Surrogate-model predictions

{"compound": "bixbyite In2O3", "system": "interstitial O adjacent to the Cr_i defect", "method": "surrogate HSE06", "remark": "shallow levels aren't counted", "thermodynamic charge transition level (+3/+1) from the valence band [eV]": 1.09}
{"compound": "diamond cubic Si", "system": "1NN complex of a single Fe interstitial with the Cu_i defect", "method": "ML-HSE06", "remark": "shallow levels aren't counted", "position of the +2/+1 level above the VBM [eV]": 0.29}
{"compound": "β-Si3N4", "system": "Sn-on-Si substitution adjacent to a single Ba atom replacing Si", "method": "ML-predicted HSE06", "remark": "shallow levels aren't counted", "+2/+1 thermodynamic level (from VBM) [eV]": 0.07}
{"compound": "sinoite (Si2N2O)", "system": "1NN complex of a vacant N site with an extra Cr atom between lattice sites", "method": "ML-predicted HSE06", "remark": "shallow levels aren't counted", "transition level for +2/+1 relative to the VBM [eV]": 0.97}
{"compound": "wurtzite AlN", "system": "Y on the Al site beside Mn on the Al site", "method": "ML-estimated HSE06", "remark": "shallow levels aren't counted", "energy of the +2/+1 transition above the valence band top [eV]": 0.66}
{"compound": "alpha-Al2O3", "space_group": "R-3c", "system": "potassium substituting for aluminum beside hafnium substituting for aluminum", "method": "ML-HSE06", "remark": "shallow levels aren't counted", "(-2/-3) level measured from the valence band maximum [eV]": 7.97}
{"compound": "crystalline InGaZnO4, with Ga and Zn ordered in rows", "system": "nearest-neighbor pair of a Sn_Ga substitution and Re substituting for Zn", "method": "ML-HSE06", "remark": "shallow levels aren't counted", "ε(+5/+4) referenced to the valence band edge [eV]": 0.63}
{"compound": "4H-SiC", "system": "Te_C-F_i complex", "method": "ML-predicted HSE06", "remark": "shallow levels aren't counted", "ε(+3/+1) above the valence band maximum [eV]": 0.02}
{"compound": "monoclinic HfO2", "system": "interstitial Cu next to interstitial Cu", "method": "ML-HSE06", "remark": "shallow levels aren't counted", "+3/+2 thermodynamic level (from VBM) [eV]": 2.18}
{"compound": "cubic Sc2O3", "system": "As at an O site next to a Sc vacancy", "method": "surrogate HSE06", "remark": "shallow levels aren't counted", "+2/0 level, VBM-referenced [eV]": 2.4}
{"compound": "β-Ga2O3", "space_group": "C2/m", "system": "first-neighbour pair formed by the Na-on-Ga substitution and a single C atom replacing Ga", "method": "ML-estimated HSE06", "remark": "shallow levels aren't counted", "E(+1/0) − E_VBM [eV]": 0.96}
{"compound": "α-quartz SiO2", "system": "C on Si's site next to Nb on Si's site", "method": "estimated HSE06", "remark": "shallow levels aren't counted", "thermodynamic +1/0 level above the valence band [eV]": 4.23}
{"compound": "monoclinic ZrO2", "space_group": "P21/c", "system": "first-neighbour pair formed by Mo on the Zr sublattice and Si at a site normally held by Zr", "method": "ML-estimated HSE06", "remark": "shallow levels aren't counted", "+1/0 level, VBM-referenced [eV]": 3.43}
{"compound": "wurtzite GaN", "space_group": "P63mc", "system": "complex of Re substituting for Ga and a Li_i interstitial", "method": "ML-HSE06", "remark": "shallow levels aren't counted", "+2/+1 charge-state transition energy above the VBM [eV]": 1.96}
{"compound": "alpha-quartz GeO2", "space_group": "P3121", "system": "single Si atom replacing Ge next to a single Lu atom replacing Ge", "method": "ML-HSE06", "remark": "shallow levels aren't counted", "location of ε(0/-1) above the valence band edge [eV]": 1.91}
{"compound": "rutile (TiO2)", "system": "substitutional W on the Ti site in the first coordination shell of F on the O sublattice", "method": "ML-estimated HSE06", "remark": "shallow levels aren't counted", "transition level above valence band (0/-1) [eV]": 3.26}